## Pb2ZrHfO6 (#160)
ML-r²SCAN results
hole mass: 0.88 m_e

## LiBiSe4O10 (#30)
ML-r2SCAN+U results
hole mass: 2.51 m_e